Estimated by a model fitted to DFT

monoclinic HfO2 (P21/c), interstitial N directly beside La occupying one Hf site by surrogate HSE06 (remark: shallow levels aren't counted) -> +3/+2 ionization level above the VBM 0.31 eV
4H-SiC, interstitial beryllium beside fluorine in place of one carbon atom by ML-HSE06 (remark: shallow levels aren't counted) -> ε(+3/+2) − E_V 1.18 eV